Estimates for ideal, clean interfaces

We ran estimated r2SCAN+rVV10 on Rh(111) grown on Cd(10-10) and found that its work of separation is 2.9 J/m². We ran estimated r2SCAN+rVV10 on In(110) grown on Zr9S2(001) and found that its work of separation is 2.8 J/m². We ran estimated r2SCAN+rVV10 on CuInTe2(110) grown on SrAl4O7(001) and found that its work of separation is 1.1 J/m². When Mo2N(101) grown on Sc2Si2O7(010) is calculated with estimated r2SCAN+rVV10 (remark: this method failed a lab check: work of separation), the work of separation is 1.8 J/m².